# Machine-learning estimates for possibly hypothetical materials (not first-principles results)

With ML-r2SCAN+rVV10, we obtain for CdMnTe2 in P3m1 a width of the largest phonon bandgap of 17 cm⁻¹.
Calculations on Ba5TaN5 in C2/m with ML-r2SCAN yield a width of the largest phonon bandgap of 82 cm⁻¹.
With ML-r2SCAN, we obtain for Th8Ti5N3 in R-3m a width of the largest phonon bandgap of 135 cm⁻¹.
Calculations on K2S in Fm-3m with ML-r2SCAN+rVV10 yield a width of the largest phonon bandgap of 9 cm⁻¹.
Calculations on Ba2MnTeO6 in P21/c with ML-r2SCAN+U yield a width of the largest phonon bandgap of 71 cm⁻¹.
With ML-r2SCAN, we obtain for PdAu15 in P-6m2 a width of the largest phonon bandgap of 4 cm⁻¹.
With ML-r2SCAN, we obtain for MoB4 in Pnnm a width of the largest phonon bandgap of 55 cm⁻¹.
With ML-r2SCAN, we obtain for CuIrF6 in P-1 a width of the largest phonon bandgap of 51 cm⁻¹.
Calculations on cubic pyrochlore Ca2Ta2O7 with ML-r2SCAN yield a width of the largest phonon bandgap of 106 cm⁻¹.
With ML-r2SCAN, we obtain for La2AsBr4(CBr3) in P-1 a width of the largest phonon bandgap of 817 cm⁻¹.
Calculations on K5ThCu2GeTe7 in I-4m2 with ML-r2SCAN+rVV10 yield a width of the largest phonon bandgap of 9 cm⁻¹.
With ML-r2SCAN+rVV10, we obtain for Mn3Bi6Au4Se20 in C2/m a width of the largest phonon bandgap of 10 cm⁻¹.
Calculations on NaCu4(AsO4)3 in C2/c with ML-r2SCAN yield a width of the largest phonon bandgap of 143 cm⁻¹.
Calculations on Zr3Ge2N2 in P21/m with ML-r2SCAN+rVV10 yield a width of the largest phonon bandgap of 101 cm⁻¹.
With ML-r2SCAN, we obtain for Ca3Al2Si3O12 in Ia-3d a width of the largest phonon bandgap of 161 cm⁻¹.
With ML-r2SCAN+U, we obtain for BaMnGe2MoO7 in P-421m a width of the largest phonon bandgap of 112 cm⁻¹.
Calculations on Tl2VBr2F4 in Fmmm with ML-r2SCAN+U yield a width of the largest phonon bandgap of 166 cm⁻¹.
With ML-r2SCAN, we obtain for NB2 in P6/mmm a width of the largest phonon bandgap of 8 cm⁻¹.
With ML-r2SCAN+U, we obtain for CrCu3Ge3Mo2O6 in I-4 a width of the largest phonon bandgap of 98 cm⁻¹.
With ML-r2SCAN, we obtain for GaCo3 in P63/mmc a width of the largest phonon bandgap of 0 cm⁻¹.
With ML-r2SCAN+rVV10, we obtain for CePdBi in F-43m a width of the largest phonon bandgap of 4 cm⁻¹.
With ML-r2SCAN, we obtain for Ba4TiRu3O12 in R-3m a width of the largest phonon bandgap of 36 cm⁻¹.
With ML-r2SCAN+rVV10, we obtain for Nb2O2(CO4) in P21212 a width of the largest phonon bandgap of 289 cm⁻¹.
With ML-r2SCAN, we obtain for Sn2NiAg in I-42d a width of the largest phonon bandgap of 9 cm⁻¹.